Surrogate-model predictions

Within estimated HSE06, a nearest-neighbor pair of a missing Ca atom and an Y atom occupying a Ca site in fluorite CaF2 is found to have a fixed-charge binding energy (q = -1) of 0.93 eV.

Hf in place of one Si atom next to S on the O site in alpha-quartz SiO2 was studied in ML-estimated HSE06, where its neutral-state association energy equals 0.08 eV.

Within ML-predicted HSE06, Ag on Zn's site next to P on Zn's site in wurtzite ZnO is found to have a binding energy (positive if they attract) (Ag_Zn(-1) + P_Zn(+3) → Ag_Zn–P_Zn(+2)) of 1.64 eV.

The Al-on-C substitution and Co at an interstitial site on neighbouring sites in cubic diamond (C) was studied in ML-estimated HSE06, where its Fermi-level-dependent binding energy at mid-gap equals 1.54 eV.

Within ML-predicted HSE06, Ta migration by the interstitial mechanism in GaAs (F-43m) (zinc-blende, charge +5) is found to have a kinetic barrier to long-range diffusion of 2.41 eV.

Carbon on the silicon site paired with platinum replacing a germanium atom in SiGe, ordered as zinc blende (the real alloy is random) was studied in surrogate HSE06 (remark: shallow levels aren't counted), where its position of the 0/-1 level above the VBM equals 0.71 eV.

Within ML-predicted HSE06, a complex of hafnium in place of one germanium atom and lutetium in place of one germanium atom in rutile GeO2 (remark: shallow levels aren't counted) is found to have a thermodynamic +1/0 level above the valence band of 0.25 eV.

Within ML-predicted HSE06, a C atom at an interstitial site beside a Mn atom occupying a Ga site in wurtzite GaN (remark: shallow levels aren't counted) is found to have a transition level above valence band (0/-1) of 2.55 eV.

Within ML-predicted HSE06, the W_Ga-V_Ga complex in beta-Ga2O3 (C2/m) (remark: shallow levels aren't counted) is found to have a transition level above valence band (-1/-2) of 3.61 eV.

Within estimated HSE06, Ce on O's site next to Hf on Ce's site in fluorite CeO2 is found to have a binding energy for all-neutral constituents of 1.11 eV.

Within ML-HSE06, S on the N site next to a F interstitial in sinoite (Si2N2O) (remark: shallow levels aren't counted) is found to have a transition level above valence band (+1/0) of 0.28 eV.

Br on the O site next to a Mg atom occupying a Be site in wurtzite BeO was studied in ML-predicted HSE06, where its energy lowering upon pairing, Br_O(-1) + Mg_Be(0) → Br_O–Mg_Be(-1) equals 1.26 eV.